The gallium–iron anti-site defect pair in antiperovskite GaFe$_3$C (charge: 0) was studied in ML-r²SCAN, where its energy to exchange two nearby atoms equals 1.93 eV.
The arsenic–zinc anti-site defect pair in Zn$_3$As$_2$S$_6$ [I-43m] (charge: 0) was studied in ML-r²SCAN+rVV10, where its energy to exchange two nearby atoms equals 2.10 eV.